# ML estimates for known or invented materials (not calculations)

crystal, symmetry, theory, result
monoclinic Na3TlF6, P21/c, ML-HSE06, high-frequency dielectric constant 2.09
cubic Ra6HfO8, Fm-3m, ML-r²SCAN, ε∞ (r2SCAN) 3.80
rhombohedral AgCrO2, R-3m, ML-HSE06, high-frequency dielectric constant 5.87
CsRbCuAs, Pmn21, ML-r²SCAN, ε∞ (r2SCAN) 6.28
Ba2Li3La6ZnCr4O24, C2, ML-HSE06, high-frequency dielectric constant 4.86
rhombohedral LaBO3, R-3c, "ML-HSE06, on the structure from r²SCAN", electronic contribution to the relative permittivity at the HSE06 level 3.32
cubic Sb4GeSe8, F-43m, ML-r²SCAN, ε∞ (r2SCAN) 12.7
hexagonal CaCuSc2O4, P-6m2, ML-r²SCAN, high-frequency dielectric constant 5.24
BaSrAg2S2F2, P4mm, ML-r²SCAN, high-frequency dielectric constant 4.72
Cs3ReO4, I-42m, ML-r²SCAN, high-frequency dielectric constant 3.06
BaCdO2, P3121, "ML-HSE06, on the structure from r²SCAN0", electronic contribution to the relative permittivity at the HSE06 level 3.83
orthorhombic CsAu2AsS4, I222, ML-r²SCAN+rVV10 and HSE06, high-frequency dielectric constant 4.90